compound & space group & method & specific heat c_v at 298 K [J/g·K] \\
\hline
Mg6Se5S & C2/m, #12 & ML-r2SCAN+rVV10 & 0.486 \\
Na6ScCu2Sn4S13 & P21 & ML-r²SCAN & 0.503 \\
KMoO3F & P21/m, #11 & ML-r²SCAN & 0.587 \\
LiPr2(CN2)2F3 & C2/c & ML-r²SCAN & 0.519 \\